Values estimated by a neural network for materials that may not exist

AlMgB6 (space group Cmce), single B ↔ Al site swap, charge: 0 by ML-r2SCAN -> E_f (close antisite pair) 4.1 eV
Ga2P3 (space group Cmce), single P ↔ Ga site swap, charge: 0 by ML-r2SCAN -> E_f (close antisite pair) 1.6 eV
RbPuO11N3 (space group R-3c), single Rb ↔ Pu site swap, charge: 0 by ML-r2SCAN -> E_f (close antisite pair) 6.2 eV
BaSb2 (space group P2_1/m), single Sb ↔ Ba site swap, charge: 0 by ML-r2SCAN+rVV10 -> E_f (close antisite pair) 2.5 eV
Ta6C4As (space group Cmcm), single As ↔ Ta site swap, charge: 0 by ML-r2SCAN -> E_f (close antisite pair) 5.9 eV
Mg6La2Ge3 (space group P-62m), single Ge ↔ Mg site swap, charge: 0 by ML-r2SCAN -> E_f (close antisite pair) 1.9 eV
AgPd2La (space group P4/mmm), single Ag ↔ Pd site swap, charge: 0 by ML-r2SCAN -> E_f (close antisite pair) 0.2 eV
C8H5BrO3 (space group P2_1/c), single Br ↔ C site swap, charge: 0 by ML-r2SCAN -> E_f (close antisite pair) 3.2 eV
Al2MgSc3 (space group P4/mmm), single Sc ↔ Al site swap, charge: 0 by ML-r2SCAN -> E_f (close antisite pair) 1.5 eV
rock-salt yttrium monoxide, single O ↔ Y site swap, charge: 0 by ML-r2SCAN -> E_f (close antisite pair) 8.1 eV
PbCu2SiS4 (space group P3221), Pb and S on each other's sites, charge: 0 by ML-r2SCAN+rVV10 -> E_f (close antisite pair) 3.8 eV
TaZr3C4 (space group R-3m), single Zr ↔ Ta site swap, charge: 0 by ML-r2SCAN -> E_f (close antisite pair) -0.1 eV